compound; space group; system; method; ionization energy [eV]
Y3WO6(GaO3); P63, no. 173; (11-20) face, from the bulk band edges; ML-DFT (r2SCAN); 5.73
CoOF (cobalt oxyfluoride); P2/m, no. 10; (101) face, from the bulk band edges; ML-hybrid DFT (HSE06); 8.83
Ca7FePt24O48; Cmmm; (131) surface, from the bulk band edges; ML-DFT (r2SCAN); 4.82
thallium titanium oxide (Tl2TiO5); C2/c, no. 15; (010) face, from the bulk band edges; ML-hybrid DFT (HSE06); 7.54
HfP2O7; Pa-3; (100) surface, from the bulk band edges; ML-hybrid DFT (HSE06); 10.88
In2TeSe4 (120) surface; I4/m, no. 87; from the bulk band edges; ML-DFT (r2SCAN); 5.88
TeS2 (tellurium disulfide); C2/m, no. 12; (10-1) face, from the bulk band edges; ML-r2SCAN+rVV10; 5.42
Ag3NbSe2S2 (010) surface; Cmm2, no. 35; from the bulk band edges; ML-hybrid DFT (HSE06); 5.37
Sr2Mg(BO3)2; C2/m; (11-4) surface, from the bulk band edges; ML-hybrid DFT (HSE06); 6.50
CoP2; P21/c; (11-1) surface, from the bulk band edges; ML-DFT (r2SCAN); 5.33
ScFeGa2O6; C2/c; (010) surface, from the bulk band edges; ML-r2SCAN+U; 6.98
CuAuSeS3 (001) surface; P21/m, no. 11; from the bulk band edges; ML-DFT (r2SCAN); 5.32
Zn2W3O8; R-3m; (20-25) surface, from the bulk band edges; ML-hybrid DFT (HSE06); 5.87
barium strontium tungsten nitride (Ba2SrWN4); Fddd, no. 70; (001) face, from the bulk band edges; ML-DFT (r2SCAN); 2.53
CdGaAsSe (11-20) surface; R3m, no. 160; from the bulk band edges; ML-r2SCAN+rVV10; 5.38
MgScAgSe2S; Cmcm; (110) surface, from the bulk band edges; ML-r2SCAN+rVV10; 5.47